Neural-network predictions for materials that may not exist:

[ML-r2SCAN] a-Mo0.62B0.31Fe0.07 (remark: a learned potential made the glass; the modulus is about 15% above a fully relaxed glass's): Young's modulus of elasticity = 237 GPa
[an ML model of the study of a defect (r2SCAN, against HSE06's band edges, with one trapped carrier's self-interaction removed)] La4ZnO4TeSe2 (I-4m2), As_{Se} (remark: further charges may be stable): mid-gap defect formation energy in the most favourable chemical-potential limit = 0.1 eV